{"formula": "orthorhombic CdHgS2", "sg": "Pna21", "case": "F on the S site, in the growth that favours it most", "xc": "ML-r2SCAN+rVV10 with HSE06 band edges", "remark": "further charges may be stable", "formation energy with Fermi level in mid gap [eV]": 0.5}
{"formula": "rhombohedral CN2Sr", "sg": "R-3m", "case": "Li on the Sr site, in the growth that favours it most", "xc": "ML-r2SCAN with HSE06 band edges", "remark": "further charges may be stable", "formation energy with Fermi level in mid gap [eV]": 2.0}
{"formula": "CdZnSi2P4", "sg": "I-4", "case": "Na on Zn's site", "xc": "an ML model of the study of a defect (r2SCAN, against HSE06's band edges, with one trapped carrier's self-interaction removed)", "remark": "further charges may be stable", "defect's formation energy in mid-gap, under the growth that favours it [eV]": 1.0}
{"formula": "cubic Cu6MoSe8Sn", "sg": "F-43m", "case": "Cu-on-Sn antisite defect, in the growth that favours it most", "xc": "ML-r2SCAN with HSE06 band edges", "remark": "further charges may be stable", "formation energy with Fermi level in mid gap [eV]": 0.6}
{"formula": "triclinic Cu2K4STe2", "sg": "P-1", "case": "Co on the Cu site", "xc": "an ML model of the study of a defect (r2SCAN, against HSE06's band edges)", "remark": "further charges may be stable", "defect's formation energy in mid-gap, under the growth that favours it [eV]": 0.7}
{"formula": "orthorhombic Te3Tm2", "sg": "Fddd", "case": "interstitial H", "xc": "an ML model of the study of a defect (r2SCAN, against HSE06's band edges)", "remark": "further charges may be stable", "defect's formation energy in mid-gap, under the growth that favours it [eV]": 1.8}
{"formula": "monoclinic GdO8Se2V", "sg": "P21/c", "case": "interstitial Gd, in the growth that favours it most", "xc": "ML-r2SCAN with HSE06 band edges", "remark": "further charges may be stable", "formation energy with Fermi level in mid gap [eV]": 3.8}
{"formula": "orthorhombic Gd3LaO8Sr2", "sg": "Cmcm", "case": "O vacancy, in the growth that favours it most", "xc": "ML-r2SCAN with HSE06 band edges", "remark": "further charges may be stable", "formation energy with Fermi level in mid gap [eV]": -1.4}